| compound | functional | remark | work of separation [J/m²] |
|---|---|---|---|
| AgMg (110) deposited on Mo-terminated MoB₂ (0001) | ML-r2SCAN+rVV10 | this method failed a lab check | 3.1 |